Estimated by a model fitted to DFT

crystal & symmetry & system & method & result \\
\hline
low quartz (SiO2) & - & Zn–Si defect pair (Zn_Si–Si_i) & ML-predicted HSE06 & association energy (E_F = E_v + E_g/2, energy cost of separating the pair) 4.56 eV \\
2H-WSe2 & P6_3/mmc & Ge–Si defect pair (Ge_W–Si_W) & ML-HSE06 & association energy ((Ge_W-Si_W)′′ from Ge_W′ + Si_W′, energy cost of separating the pair) -0.04 eV \\
w-AlN & - & Nb–Ti defect pair (Nb_Al–Ti_Al) & estimated HSE06 & association energy ((Nb_Al-Ti_Al)^••• from Nb_Al^•• + Ti_Al^•, energy cost of separating the pair) -1.01 eV \\
α-Al2O3 & R-3c & complex formed by an interstitial K atom and an interstitial vanadium atom & ML-estimated HSE06 & association energy (neutral pair from neutral constituents, energy cost of separating the pair) 1.95 eV \\